Values estimated by a neural network (not calculations):

P212121 BaSiO3(001) on Pnma LaAsTe(101) | ML-r²SCAN+rVV10 with HSE06 band edges | barrier height for holes going from BaSiO₃ to LaAsTe -3.6 eV
Fd-3m Si(100) on Pm-3m SrTiO3(110) | ML-r²SCAN+rVV10 with HSE06 band edges | barrier height for holes going from Si to SrTiO₃ 2.8 eV
P-1 Ca2V2O7(001) on I-42d CuAlS2(110) | ML-r²SCAN+rVV10 with HSE06 band edges | barrier height for holes going from Ca₂V₂O₇ to CuAlS₂ -3.0 eV
F-43m AlAs(110) on Cmc21 Ca3Ti2O7(100) | ML-r²SCAN+rVV10 with HSE06 band edges | barrier height for holes going from AlAs to Ca₃Ti₂O₇ 3.1 eV